Source of all values: a machine-learned model estimating the named method's output, not calculations or measurements. Some random noise has been added.

Result for the In(101)/Mo-ended cubic perovskite-type SrMoO3(001) stack with 11.5 atoms of Cr per square nanometre between the layers (remark: not checked against measurements), estimated r2SCAN level, work of separation (relaxed, with the impurity staying on whichever surface gives the lower energy): 2.6 J/m2.
The estimated r2SCAN+rVV10 value of the work of separation (relaxed separated slabs minus the joined interface, per unit area, with the impurity on its preferred side) for Pb(111) in contact with B-ended aluminium diboride-type VB2(0001) across an interface containing O at an areal density of 11.5 nm^-2 (remark: this method has passed no lab check, and failed one on pairs that react) is 1.31 J/m2.
The interfacial work of separation that estimated r2SCAN+rVV10 assigns to the Ba(110)/CuAl2-type Ta2Si(112) interface after the addition of a sheet density of 5.0e14 Ti atoms per cm² (remark: this method has passed no lab check, and failed one on pairs that react) is about 1.48 J/m².
According to estimated r2SCAN+rVV10, the relaxed film-substrate work of separation for Pt(111)/Ga-ended 211 MAX-type Ti2GaC(0001) with O at a dose of 7.0e14 cm^-2 between film and substrate (remark: this method has passed no lab check, and failed one on pairs that react) equals 3.8 J/m².
